Surrogate-model predictions

## polar orthorhombic hafnium oxide (Pca2$_{1}$), Mn–N defect pair (Mn$_{\mathrm{i}}$–N$_{\mathrm{O}}$)
ML-HSE06 results
remark: shallow levels aren't counted
(0/+) donor level above the valence band: 3.17 eV

## theta-alumina, S–Re defect pair (S$_{\mathrm{O}}$–Re$_{\mathrm{Al}}$)
surrogate HSE06 results
pairing energy (Fermi level at the valence band maximum, energy released on pairing): -1.76 eV

## α-quartz germanium dioxide (P3$_{1}$21), Co$_{\mathrm{i}}$ diffusion, charge state +1
estimated r2SCAN results
migration barrier: 0.38 eV

## WC-type tantalum nitride (P$\bar{6}$m2), vacancy-assisted diffusion of substitutional S on Ta sites
surrogate r2SCAN results
migration barrier: 4.12 eV

## Ge (germanium), W–La defect pair (W$_{\mathrm{Ge}}$–La$_{\mathrm{Ge}}$)
estimated HSE06 results
pairing energy (Fermi level at the valence band maximum, energy released on pairing): 0.89 eV

## beta-Ga2O3 (C2/m), Nb on Ga's site next to Zn on Ga's site
ML-predicted HSE06 results
remark: shallow levels aren't counted
(0/+) donor level below the conduction band: 0.91 eV

## bulk 2H-molybdenum disulfide (P6$_{3}$/mmc), Cl$_{\mathrm{i}}$ diffusion, charge state +1
ML-estimated r2SCAN results
migration barrier: 0.71 eV

## zinc-blende SiGe (F$\bar{4}$3m), O–As defect pair (O$_{\mathrm{i}}$–As$_{\mathrm{Ge}}$), ordered alloy phase
surrogate HSE06 results
pairing energy (neutral pair from neutral constituents, energy released on pairing): 0.15 eV

## CuAu-I ordered InGaAs$_{2}$, H–Zn defect pair (H$_{\mathrm{i}}$–Zn$_{\mathrm{In}}$), ordered alloy phase
estimated HSE06 results
pairing energy (neutral pair from neutral constituents, energy released on pairing): 1.32 eV

## cubic indium oxide, Ga–Ba defect pair (Ga$_{\mathrm{In}}$–Ba$_{\mathrm{In}}$)
ML-HSE06 results
remark: shallow levels aren't counted
(0/+) donor level above the valence band: 0.6 eV

## h-BN (P63/mmc), Ca on B's site next to Mg on B's site
ML-HSE06 results
pairing energy (Ca$_{\mathrm{B}}^{0}$ + Mg$_{\mathrm{B}}^{0}$ → (Ca$_{\mathrm{B}}$–Mg$_{\mathrm{B}}$)$^{0}$, energy released on pairing): 1.93 eV

## antiferrodistortive strontium titanate, W–Ba defect pair (W$_{\mathrm{Sr}}$–Ba$_{\mathrm{Ti}}$)
ML-HSE06 results
pairing energy (Ba$_{\mathrm{Ti}}^{2-}$ + W$_{\mathrm{Sr}}^{4+}$ → (Ba$_{\mathrm{Ti}}$–W$_{\mathrm{Sr}}$)$^{2+}$, energy released on pairing): 0.79 eV

## AlN (aluminum nitride), vacancy–Fe defect pair (V$_{\mathrm{N}}$–Fe$_{\mathrm{Al}}$)
estimated HSE06 results
remark: shallow levels aren't counted
(−/0) acceptor level below the conduction band: 1.38 eV

## diamond cubic Si (Fd-3m), B on Si's site next to S on Si's site
ML-predicted HSE06 results
pairing energy (B$_{\mathrm{Si}}^{-}$ + S$_{\mathrm{Si}}^{+}$ → (B$_{\mathrm{Si}}$–S$_{\mathrm{Si}}$)$^{0}$, energy released on pairing): 0.5 eV

## sinoite (disilicon dinitride oxide), Zn–N defect pair (Zn$_{\mathrm{Si}}$–N$_{\mathrm{O}}$)
ML-estimated HSE06 results
pairing energy (N$_{\mathrm{O}}^{0}$ + Zn$_{\mathrm{Si}}^{0}$ → (N$_{\mathrm{O}}$–Zn$_{\mathrm{Si}}$)$^{0}$, energy released on pairing): 1.53 eV

## GaN (gallium nitride), Nb–Al defect pair (Nb$_{\mathrm{Ga}}$–Al$_{\mathrm{Ga}}$)
ML-predicted HSE06 results
remark: shallow levels aren't counted
(+/2+) double donor level above the valence band: 2.08 eV

## tetragonal zirconia (P4$_{2}$/nmc), Nb$_{\mathrm{i}}$ diffusion, charge state +5
surrogate r2SCAN results
migration barrier: 2.99 eV

## SiC (F-43m), Li migration by the vacancy mechanism, 3C, on Si's site, paired with a vacancy of Si, charge -1
estimated r2SCAN results
migration barrier: 4.21 eV

## GaAs (gallium arsenide), Be–Zr defect pair (Be$_{\mathrm{i}}$–Zr$_{\mathrm{Ga}}$)
ML-predicted HSE06 results
pairing energy (Zr$_{\mathrm{Ga}}^{+}$ + Be$_{\mathrm{i}}^{0}$ → (Zr$_{\mathrm{Ga}}$–Be$_{\mathrm{i}}$)$^{+}$, energy released on pairing): 0.39 eV

## HfSiO4 (I41/amd), Ru migration by the interstitial mechanism, zircon-type, charge +3
ML-predicted HSE06 results
migration barrier: 1.52 eV

## garnet YAG (Ia$\bar{3}$d), S$_{\mathrm{i}}$ diffusion, charge state 0
surrogate HSE06 results
migration barrier: 0.9 eV

## cubic diamond (carbon), Fe–Ge defect pair (Fe$_{\mathrm{i}}$–Ge$_{\mathrm{C}}$)
surrogate HSE06 results
pairing energy (Ge$_{\mathrm{C}}^{0}$ + Fe$_{\mathrm{i}}^{+}$ → (Ge$_{\mathrm{C}}$–Fe$_{\mathrm{i}}$)$^{+}$, energy released on pairing): 0.05 eV

## α-calcium fluoride, Si–As defect pair (Si$_{\mathrm{Ca}}$–As$_{\mathrm{Ca}}$)
ML-predicted HSE06 results
pairing energy (As$_{\mathrm{Ca}}^{3+}$ + Si$_{\mathrm{Ca}}^{2+}$ → (As$_{\mathrm{Ca}}$–Si$_{\mathrm{Ca}}$)$^{5+}$, energy released on pairing): -0.63 eV

## MgO (Fm-3m), Ga on Mg's site next to interstitial Li
surrogate HSE06 results
remark: shallow levels aren't counted
(0/2+) transition level above the valence band: 5.11 eV

## ZnO (zinc oxide), Ca–C defect pair (Ca$_{\mathrm{Zn}}$–C$_{\mathrm{O}}$)
ML-predicted HSE06 results
pairing energy (C$_{\mathrm{O}}^{+}$ + Ca$_{\mathrm{Zn}}^{0}$ → (C$_{\mathrm{O}}$–Ca$_{\mathrm{Zn}}$)$^{+}$, energy released on pairing): 0.37 eV

## 2H-tungsten diselenide, vacancy–Na defect pair (V$_{\mathrm{W}}$–Na$_{\mathrm{W}}$)
surrogate HSE06 results
remark: shallow levels aren't counted
(2−/−) double acceptor level above the valence band: 0.93 eV

## hexagonal lanthanum oxide, Sb–Al defect pair (Sb$_{\mathrm{La}}$–Al$_{\mathrm{La}}$)
ML-HSE06 results
pairing energy (Al$_{\mathrm{La}}^{0}$ + Sb$_{\mathrm{La}}^{2+}$ → (Al$_{\mathrm{La}}$–Sb$_{\mathrm{La}}$)$^{2+}$, energy released on pairing): 0.42 eV

## BAs (F-43m), K migration by the vacancy mechanism, zinc-blende, on B's site, paired with a vacancy of B, charge +1
ML-estimated r2SCAN results
migration barrier: 3.68 eV

## beta-silicon nitride (P6$_{3}$/m), C–C defect pair (C$_{\mathrm{Si}}$–C$_{\mathrm{N}}$)
surrogate HSE06 results
pairing energy (Fermi level in the middle of the gap, energy released on pairing): 1.34 eV

## GaP (gallium phosphide), vacancy–Lu defect pair (V$_{\mathrm{P}}$–Lu$_{\mathrm{Ga}}$)
estimated HSE06 results
pairing energy (Fermi level at the valence band maximum, energy released on pairing): 0.43 eV

## orthorhombic yttrium fluoride (Pnma), N$_{\mathrm{i}}$ diffusion, charge state +1
estimated r2SCAN results
migration barrier: 1 eV

## monoclinic InGaZnO$_{4}$ (IGZO) (P2/m), Mg–F defect pair (Mg$_{\mathrm{Ga}}$–F$_{\mathrm{O}}$), ordered alloy phase
ML-estimated HSE06 results
remark: shallow levels aren't counted
(0/+) donor level above the valence band: 0.05 eV